Approximate values from a learned model for real and hypothetical materials

According to ML-DFT-r2SCAN, CsOsO3N (space group Pnma) has an electronic permittivity by r2SCAN of 2.74. At the ML-HSEsol level, S2Tl2 (space group #55) shows an electronic permittivity of 8.6. According to ML-DFT-r2SCAN, Na2CuNiF6 (space group P21/c) has an electronic permittivity by r2SCAN of 2.54. According to ML-DFT-HSE06, Ba4CrLaO15Zr4 (space group #65) has an electronic permittivity of 4.41. At the ML-DFT-r2SCAN level, N2ReZn (space group #194) shows an electronic permittivity by r2SCAN of 12.7. At the ML-DFT-r2SCAN level, B2S4Sr (space group #148) shows an electronic permittivity by r2SCAN of 4.15. According to ML-DFT-r2SCAN, Cs2HgO2 (space group #10) has an electronic permittivity of 3.24. At the ML-DFT-HSE06 level, Cs3Rb9I4O20 (space group P1) shows an electronic permittivity of 2.56.